Estimated by a model fitted to DFT

zinc-blende SiC, complex of a Sn atom occupying a C site and a H atom at an interstitial site by surrogate HSE06 → binding energy of the complex formed via Sn_C(+1) + H_i(+1) → Sn_C–H_i(+2) 0.15 eV